Neural-network predictions for possibly hypothetical materials (not simulated directly)

Calculations on amorphous silicon tin zirconium oxide (Sn/(Si+Sn+Zr) = 0.36, Zr/(Si+Sn+Zr) = 0.04) with ML-r2SCAN+rVV10 (remark: a learned potential made the glass) yield a gravimetric density of 3.71 g cm⁻³.
Calculations on amorphous Si-Ge-Zr-O-N (cation ratio Si:Ge:Zr = 56:33:11, N/(N+O) = 0.32) with ML-r2SCAN+rVV10 (remark: a learned potential made the glass) yield a gravimetric density of 3.45 g cm⁻³.
With ML-r2SCAN+rVV10, we obtain for amorphous As69Si31 oxide (remark: a learned potential made the glass) a gravimetric density of 3.51 g cm⁻³.
Calculations on amorphous Co78Zr22 oxide with ML-r2SCAN+rVV10 (remark: a learned potential made the glass) yield a gravimetric density of 5.63 g cm⁻³.
With ML-r2SCAN+rVV10, we obtain for amorphous In–Ag–Se–S (18 at.% In, 15 at.% Ag, 34 at.% Se and 33 at.% S) (remark: a learned potential made the glass) a gravimetric density of 5.04 g cm⁻³.
Calculations on amorphous Si-B-O-N (cation ratio Si:B = 71:29, N/(N+O) = 0.55) with ML-r2SCAN+rVV10 (remark: a learned potential made the glass) yield a gravimetric density of 2.53 g cm⁻³.
Calculations on amorphous ScAlPbOx (Sc:Al:Pb = 42:31:27) with ML-r2SCAN+rVV10 (remark: a learned potential made the glass) yield a gravimetric density of 5.24 g cm⁻³.
With ML-r2SCAN+rVV10, we obtain for amorphous zirconium tin oxide (Sn/(Zr+Sn) = 0.46) (remark: a learned potential made the glass) a gravimetric density of 5.95 g cm⁻³.